| crystal | symmetry | case | functional | remark | result |
|---|---|---|---|---|---|
| Al₀.₀₆₂₅Ga₀.₉₃₇₅As₀.₀₆₂₅Sb₀.₉₃₇₅/Al₀.₀₆₂₅Ga₀.₉₃₇₅As₀.₃₁₂₅Sb₀.₆₈₇₅ heterojunction, coherently strained to (001)-oriented In₀.₇₅Al₀.₂₅As | - | - | ML-HSE06 + SOC | this method failed a lab check | ΔEc (Al₀.₀₆₂₅Ga₀.₉₃₇₅As₀.₃₁₂₅Sb₀.₆₈₇₅ relative to Al₀.₀₆₂₅Ga₀.₉₃₇₅As₀.₀₆₂₅Sb₀.₉₃₇₅) -0.24 eV |
| Zn₂CdS₃ | #84 | S vacancy, in the growth that favours it most | ML-r2SCAN+rVV10 with HSE06 band edges | further charges may be stable | defect formation enthalpy with the Fermi energy at midgap 1.63 eV |
| CaSn₂O₆ | #162 | neutral O vacancy, O-rich | ML-HSE | - | defect formation energy 1.02 eV |
| Co₃Ta/amorphous hafnium oxide gate stack | - | - | ML-r²SCAN | a learned potential made the glass | work of separation W_sep without relaxation 2.73 J/m2 |
| Ti₃Ge | #223 | (111) surface | ML-GGA-PBEsol | - | surface formation energy 2.05 J/m2 |
| Zn₂Pr₃Al₄ | #14 | - | ML-r²SCAN | - | ρ(300 K) 132 micro-ohm cm |
| zinc pyrovanadate | #2 | neutral Zn vacancy, Zn-rich | ML-r²SCAN | - | defect formation energy 6.13 eV |
| phosphorus | #64 | dilute Mn solute | ML-r2SCAN+rVV10 | - | heat of solution with respect to the pure elemental solute 0.64 eV |
| glassy SiO₂-Y₂O₃-La₂O₃ (18.4 mol% Y₂O₃ and 13.2 mol% La₂O₃, balance SiO₂) | - | - | ML-r²SCAN | a learned potential made the glass | estimated band gap Eg including band-tail states 4.58 eV |
| chromium antimony trisulfide | #11 | - | ML-r2SCAN+rVV10 | without LO-TO splitting | maximum zone-center phonon frequency (no LO-TO splitting) 360 cm^-1 |
| TiMoBi | #63 | - | ML-r²SCAN | - | Drude plasma energy ħΩ_p 3.75 eV |
| zirconium tritelluride (001)/copper aluminum diselenide (110) | - | - | ML-r2SCAN+rVV10 | this method failed a lab check | ideal work of separation (W_sep) 0.27 J/m2 |
| Li₆NIBr₂ | #12 | - | ML-r²SCAN | - | formation energy from the elements -1.14 eV per atom |
| Li₂₄BSe₃N₇ | #57 | S replacing N | ML-r2SCAN with HSE06 band edges | further charges may be stable | (0/+) donor level above the valence band 3.25 eV |
| MgPd/gallium arsenide (110) Schottky contact | - | - | ML-r2SCAN with HSE06 band edges | this method failed a lab check | barrier height ΦBn 0.64 eV |
| ZrFe₆Zn₆ | #71 | - | ML-r²SCAN | - | estimated bandgap energy 0.00 eV |
| silver(100)/single-layer MoSi₂N₄ | - | - | ML-r2SCAN+rVV10 | - | ideal work of separation (unrelaxed) 0.43 J/m2 |
| Cd3Si3Ag6Te13Se2 | P1 | - | ML-r²SCAN | - | K0 35.9 GPa |
| glassy Te₇₁Se₂₄As₅ | - | - | ML-r2SCAN+rVV10 | a learned potential made the glass | density (d) 5.43 g/cm³ |
| V₃W | #225 | (110) surface | ML-r²SCAN | - | workfunction 4.79 eV |
| SrRhGeC | #129 | - | ML-r²SCAN | - | K0 92 GPa |
| LaScW4Au2O16 | P-1 | W vacancy | ML-r2SCAN with HSE06 band edges | further charges may be stable | (-/0) acceptor level above the valence band 0.61 eV |
| C₁₀H₁₀AgF₆N₄VSe | #18 | - | ML-r2SCAN+rVV10 | - | mh* 6.6 m_0 |
| Na₃MoO₄F | #62 | at 300 K | ML-r2SCAN+U | - | phonon thermal conductivity of the isotopically pure crystal 1.61 W m-1 K-1 |